- a-Sn₂₄.₄W₄.₂Ga₃.₉O₆₇.₄: ML-r²SCAN+rVV10 (remark: a learned potential made the glass) Young's modulus E 114 GPa
- (101̄4) Mo₁₅S₁₉ surface (R3̄c): ML-RPBE Ead of C using RPBE 3.23 eV
- ZnGa2GeP4 (I-42m), (110) surface: ML-r²SCAN+rVV10 E_surf 1.07 J/m2
- (110) Gd₄Li₅Si₄O₁₆F surface (I4̄): ML-r²SCAN E_surf 1.15 J/m2
- Ag with Sn in solid solution (400 K): ML-r²SCAN Gibbs free energy of grain boundary segregation -0.17 eV
- Mg15Ti4Si6O35 (Pm): ML-r²SCAN, quasi-harmonic to first order αV/3 at 300 K (r2SCAN) 7.1 ppm/°C
- a-Si₃₄.₃Sc₃O₄₂N₂₀.₇: ML-r²SCAN (remark: a learned potential made the glass) form. energy -2.25 eV per atom
- AgSb₂TeS₃ (R3̄m): ML-r²SCAN+rVV10 ΔHf -0.16 eV per atom
- Bi₅Ag₃Li₂Se₅O₅ (R3̄): ML-HSE ε∞ 9.5
- BaCaRhGa (R3m): ML-r²SCAN K0 25.3 GPa
- a-Mg₀.₈Si₀.₂O₁.₂ deposited on InAs: ML-r²SCAN with hybrid band edges (remark: a learned potential made the glass; this method failed a lab check) CBO (Mg₀.₈Si₀.₂O₁.₂ relative to InAs) 3.42 eV
- Sr₅GeP₂ (I222), V_Sr (q = 0), Sr-rich growth conditions: ML-r²SCAN defect formation enthalpy ΔHf 1.92 eV
- a-Bi₁₉.₇Ga₁₃.₄Sn₃.₁Al₃.₁O₆₀.₆: ML-r²SCAN (remark: a learned potential made the glass) ε(0) 19.0
- Nb(110)/SnS monolayer junction: ML-r²SCAN+rVV10 unrelaxed work of separation W_sep 4.46 J/m2
- (112) RhTh₂Sb surface (P4₁22): ML-r²SCAN E_surf 1.08 J/m2
- VPbF₅ (I4/m): ML-r²SCAN+U electron effective mass 14.9 m_e